* a-SiO$_2$/a-HfO$_2$ (oxide layer: 75% Nb + 25% Tl): ML-r2SCAN meta-GGA (remark: a learned potential made the glass; this method failed a lab check; the HfO2 is largely crystalline) V$_{th}$ shift -0.426 V
* FrCoCuAu4S4 (space group C2/c): ML-HSE06 hybrid DFT estimated bandgap 1.95 eV
* Mn3F11 (space group I41/amd): ML-r2SCAN+U (remark: without LO-TO splitting) top zone-centre optical mode 725 cm-1
* I4/mmm SrO2(001) on P63/mmc MoSe2(0001): ML-r2SCAN+rVV10 with HSE06 band edges ΔE$_v$ (SrO$_2$ relative to MoSe$_2$) -0.79 eV
* orthorhombic B1 N1 O4(110) (space group P2$_1$2$_1$2$_1$, #19), from the bulk band edges: ML-HSE06 hybrid DFT valence band maximum below the vacuum level 10.08 eV
* tetragonal H2 Pd2 Rb6 Sb3 (space group P$\bar{4}$2m, #111): ML-r2SCAN+rVV10 formation energy from the elements -0.42 eV atom⁻¹
* Fm-3m ZrB12(100) on Ibam SiSe2(110): ML-r2SCAN+rVV10 with HSE06 band edges (remark: this method failed a lab check) electron Schottky barrier 0.34 eV
* tetragonal Al8 Cs1 N16 Pr1 Sr2 Zn8(310) (space group I4/m, #87): ML-r2SCAN meta-GGA (remark: 4f levels left out) valence band maximum below the vacuum level 3.30 eV
* non-crystalline SiAlO$_x$N$_y$ (Si:Al = 69:31, O:N = 51:49): ML-r2SCAN with HSE06's shift (remark: a learned potential made the glass; this method failed a lab check) estimated E$_g$ (Tauc) 5.18 eV
* cubic O7 Pt1 V2 (space group Pa$\bar{3}$, #205): ML-r2SCAN meta-GGA electron effective mass m* 1.13 m_0
* Fm-3m LaSe(100) on P42/nmc ZrO2(001): ML-r2SCAN+rVV10 with HSE06 band edges (remark: this method failed a lab check) electron Schottky barrier 0.62 eV
* orthorhombic Al2 Np1 Pd5(010) (space group Immm, #71): ML-r2SCAN meta-GGA surface energy per unit area 1.52 J/m^2
* orthorhombic As1 Cu4 Hg2 S8 Sb1 (space group Imm2, #44), point defect As$_\text{Cu}$, at the chemical potential limit most favorable to the defect: ML-r2SCAN with HSE06 band edges (remark: further charges may be stable) E$_{form}$ (E$_F$ at midgap) 1.54 eV
* CuSeO4·H2O (space group P-1): ML-r2SCANh static ε$_r$ 6.44
* monoclinic Au1 Mg1 Y4 (space group P2$_1$/m, #11): ML-r2SCAN meta-GGA plasma frequency 1.90 eV
* CuAu(101) on BaO-ended BaSnO3(001) (cubic perovskite structure): ML-r2SCAN+rVV10 with HSE06 band edges electron Schottky barrier 0.24 eV